At the ML-r2SCAN level, orthorhombic La₃Mg₃Ga₈ (100) (space group Imm2, orthorhombic) shows a surface energy of 0.99 J/m².
According to ML-r2SCAN, Heusler Ni₂ZrAl (100) has a surface energy of 2.30 J/m².